However they are worded, all statements below give machine-learned estimates of the named method's results, not calculations or measurements. Some random noise has been added.

Note that the ML-estimated HSE06 binding energy (neutral defects, positive if bound) for the Mo<sub>Si</sub>–Mn<sub>Si</sub> pair in diamond cubic Si is 2.0 eV.
We report the ML-estimated HSE06 binding energy of the added interstitial for O at an interstitial site held at a vacant site bordered by one Be in substitutional positions in Si (remark: all defects neutral) as 2.6 eV.
For Mg on Ge's site next to interstitial Hf in diamond-cubic Ge (Fd-3m), the ML-estimated HSE06 binding energy (positive if they attract) (between neutral defects) is about 2.01 eV.
Question: For Ga on Ge's site next to interstitial Mn in diamond-cubic Ge (Fd-3m), what is the complex binding energy for neutral pair from neutral constituents (positive = bound) in ML-estimated HSE06? Answer: 1.4 eV.
For Ni on a lattice site paired with P on a lattice site in Ge (germanium), the ML-estimated HSE06 binding energy (positive if they attract) (between neutral defects) is 1.7 eV.
The association energy (neutral pair from neutral constituents, > 0 is attractive) for P at a substitutional site paired with N at a substitutional site in α-Ge, according to ML-estimated HSE06, is 1.5 eV.
Here the pair binding energy for neutral pair from neutral constituents (energy cost of separating the pair) for a zinc interstitial next to a boron interstitial in elemental silicon-I is given by ML-estimated HSE06 as about 1.7 eV.
This section concerns the N_i–H_i pair in zincblende Si0.5Ge0.5 (#216, an ordered alloy), whose complex binding energy (energy released on pairing) for neutral pair from neutral constituents in ML-estimated HSE06 is 3.1 eV.
For S on Ge's site next to interstitial F in zinc-blende SiGe (F-43m, an ordered alloy), the complex binding energy for neutral pair from neutral constituents (positive means attraction) at the ML-estimated HSE06 level of theory is 2.30 eV.
With exchange and correlation described by ML-estimated HSE06, the E_b for neutral pair from neutral constituents (energy cost of separating the pair) for a nearest-neighbor C_i–Nb_i pair in diamond cubic Si (Fd-3m, cubic) is 1.6 eV.
Question: For a pair made of interstitial N and interstitial C (N_i–C_i) in diamond cubic silicon (Fd-3m, #227), what is the association energy (neutral defects, isolated defects minus complex) in ML-estimated HSE06? Answer: about 2.4 eV.
The short answer is that the ML-estimated HSE06 capture energy (drop in energy on adding one neutral interstitial to the neutral cluster) for one Zr atom in an interstitial position bound to the dopant-decorated vacancy N2V in diamond-cubic Ge (Fd-3m) is about 4.9 eV.
Within ML-estimated HSE06, the interstitial-to-cluster binding energy for a vacant site bordered by four S in substitutional positions in diamond-cubic germanium with Nb at an interstitial site attached (remark: all defects neutral) comes to 1.8 eV.
The ML-estimated HSE06 result for the interstitial trapping energy of C at an interstitial site trapped by a vacancy whose nearest neighbours include three As in Ge (remark: all defects neutral) is about 1.7 eV.
